ML-r²SCAN with HSE06 band edges predicts that an Al substitutional on C in Be7B2C3 (space group R3m) (in the growth regime where the defect forms most readily) (remark: further charges may be stable) has a midgap formation energy of 4.54 eV.

ML-r²SCAN+rVV10 predicts that Zn(0001) on GaN(10−10) (wurtzite structure) (remark: this method failed a lab check) has a reversible work per unit area to separate the interface into two free surfaces of 1.30 J/m^2.

ML-r²SCAN on a learned potential's paths gives Ag interstitial migration in Sr2Ag2NiO2Se2 (space group I4/mmm) (ion charge: 1, path: the easiest) a migration barrier of 0.01 eV.

ML-r2SCAN meta-GGA gives NaBaMgGaGeN4 (space group P2/m) a bulk modulus B of 108 GPa.

ML-r2SCAN meta-GGA gives Sr3SnAs4 (space group Pnma) a rigidity modulus of 24.9 GPa.

ML-r2SCAN meta-GGA predicts that a neutral vanadium vacancy in NpSc4NbVO14 (space group P2_1) (at the V-rich extreme) has a formation energy E_f of 12.88 eV.

ML-r2SCAN meta-GGA gives Sr2SiPd3Bi4 (space group P-4m2) an E_f of -0.52 eV per atom.

ML-HSE06 hybrid DFT predicts that CrPt9Al2 (space group Pm) has a predicted bandgap of 0.00 eV.

ML-r2SCAN meta-GGA predicts that the (001) surface of Sm2VMn2FeGe4 (space group P-4m2) has a surface energy of 1.34 J/m^2.

ML-r²SCAN+rVV10 with HSE06 band edges predicts that R-3 CaSnO3(10-14) contacted by Fd-3m YRh2(100) (remark: this method failed a lab check) has an electron injection barrier of 0.54 eV.

ML-r²SCAN+U predicts that PbCr2O(PO4)2 (space group Pnma) has a hole effective mass of 6.4 m_0.

ML-r2SCAN meta-GGA gives In4Sn3SbPt8 (space group Pmmn) an intrinsic resistivity at 300 K of 13.9 μΩ-cm.

ML-r²SCAN+rVV10 predicts that Cmcm NbB(010) on Pbam Ca2SnO4(010) (remark: this method failed a lab check) has a work per unit area to separate the interface into two free surfaces of 3.47 J/m^2.

ML-r²SCAN+rVV10 with HSE06 band edges gives monolayer BiOI on Cr(110) (remark: this method failed a lab check) an electron injection barrier of -0.63 eV.

ML-r²SCAN+rVV10 with HSE06 band edges gives monolayer MoTe2 on HfSiS (remark: this method failed a lab check) an electron injection barrier of 1.00 eV.

ML-HSE06 hybrid DFT gives the N self-interstitial in MgGeN2 (space group I-42d) (remark: further charges may be stable) a donor level (+1/0) above Ev of 1.79 eV.